- Ca2Ge3Pd in P6/mmm: ML-r2SCAN real dielectric function ε1(633 nm) 10.5
- Fe6TmZn6 in P6/mmm: ML-r2SCAN real dielectric function ε1(633 nm) -4.8
- NiRhPd in Pmmn: ML-r2SCAN real dielectric function ε1(633 nm) -21.8
- MnNbPd14 in P4/mmm: ML-r2SCAN real dielectric function ε1(633 nm) -10.4
- Au3GeZn12 in P4/mmm: ML-r2SCAN real dielectric function ε1(633 nm) -28.5
- Pd8Ag2Bi in P4/mmm: ML-r2SCAN real dielectric function ε1(633 nm) -9.1
- La2RhAl3 in P63/mmc: ML-r2SCAN real dielectric function ε1(633 nm) 1.9
- Mo6NbPt2Zn3 in Immm: ML-r2SCAN real dielectric function ε1(633 nm) 0.2